Estimates, from a fitted model

Columns: ML-estimated volume per atom [Å³/atom]; ML-estimated Debye temperature θ_D [K]; ML-estimated Young's modulus [GPa]; ML-estimated shear modulus [GPa]; ML-estimated enthalpy of formation ΔH_f [eV per atom]
EuIn8Pt2 is 24 180 80 30.5 -0.49
Si₂Pd₅ is 14.1 310 160 54 -0.65
Nd₂CaTe₂Se₂O₁₄ is 14.6 320 80 31.8 -2.08
rhombohedral Mo₉Ag₆Tb₄S₃₆ [R3c, rhombohedral] is 22 230 48 18.6 -0.78
GeNi₀.₅₇Cu₀.₄₃ is 14.1 350 150 54 -0.20
Bi₂Zn₂Ba₂S is 30 180 53 21.5 -0.94
SrB₂H₂ is 11.7 550 110 47.4 -0.45
monoclinic HMnSe₃N₃O [P2₁/c, monoclinic] is 18.5 190 20 8.0 -0.10
MnLuLaO₅ is 12.6 420 190 76 -3.19
CoP₆H₆NClO₃ is 14.0 320 37 14.7 -0.68
Pd₃PtTl₂S₆ is 21 180 44 17.1 -0.41
Ga₄NdRbS₈ is 24 260 52 19.8 -1.29
C₄H₆Cl₂Br₂OP is 15.7 180 10 4.01 -0.32
Ho2Pt5Rh3 is 16.4 270 210 79 -0.71
LiCo₁.₃Mn₀.₇O₄ is 9.4 510 150 59 -1.75
GaZr₃H₄IN₂ is 14.3 330 90 36.7 -0.98
AsP3Pd2 is 17.1 390 160 61 -0.45
TlHIBr₇ is 32 100 13 4.85 -0.29
NiCeP₃ is 17.3 400 170 66 -0.99
Nb₃SmO₉ is 12.6 470 180 72 -3.13
Ir₂Zn is 14.4 300 240 90 -0.10
SmKCl₄ is 29 190 26 9.9 -2.54
Co₃MgSr₂ is 25 220 48 18.4 0.03
GeO₇Y₂Zn₂ is 12.5 470 150 57 -2.79
MnZnH₄N₄O₁₀ is 11.3 290 31 12.0 -0.72
Ag₂B₃S₅I is 21 200 35 13.3 -0.42
SnCoCr is 15.3 350 140 55 -0.02
CrNd₈Te₁₃Cl is 29 200 70 27.6 -1.55
Hg₇SnSb₄Cl₆ is 28 130 28 10.8 -0.54
RuMgCa is 22 280 72 28.1 -0.09
Pd₄Al₁₂Ce₃ is 18.6 370 150 57 -0.72
BaAlAsSe5 is 28 190 37 14.7 -1.02